Estimated by a model fitted to DFT

Within ML-predicted HSE06, Al replacing Hf complexed with a N interstitial (Al_Hf–Nᵢ) in monoclinic hafnium oxide is found to have an Eb for Al_Hf⁻¹ + Nᵢ⁻³ ⇌ (Al_Hf-Nᵢ)⁻⁴ (positive if bound) of -0.15 eV.